cubic NiCu₂Si (F4̄3m)
functional: ML-r²SCAN
shear modulus μ: 46.3 GPa

tetragonal Mo₄Pd₅Hf (P4/mmm)
functional: ML-r²SCAN
shear modulus μ: 102 GPa

RuPt9CuSiAs2 (Pmma)
functional: ML-r²SCAN
shear modulus μ: 66 GPa

tetragonal Zn₄ZrSc₅ (P4/mmm)
functional: ML-r²SCAN
shear modulus μ: 45.4 GPa

monoclinic CuRbTeS₃ (P2₁/c)
functional: ML-r2SCAN+rVV10
shear modulus μ: 13.1 GPa

monoclinic In₂BaP₂ (P2₁/m)
functional: ML-r2SCAN+rVV10
shear modulus μ: 29.6 GPa

HgMoO4 (C2/c)
functional: ML-r2SCAN+rVV10
shear modulus μ: 29.7 GPa

rhombohedral Ti₂AlLiO₆ (R3)
functional: ML-r²SCAN
shear modulus μ: 94 GPa